Predictions of a model fitted to DFT for possibly hypothetical materials.

| compound | space group | functional | G-modulus [GPa] |
|---|---|---|---|
| Be2SiSe4 | I-4 | ML-r2SCAN | 42.2 |
| CuV2SrGe | P4/nmm, no. 129 | ML-r2SCAN | 36.2 |
| Y2Tl2Te3O | R-3m, no. 166 | ML-r2SCAN | 20.5 |
| Mg5Ni3Ru | Cmmm, no. 65 | ML-r2SCAN | 50 |